ML-r²SCAN predicts that Na6S14Se3 in Pnma has a conduction-band effective mass of 2.07 m0.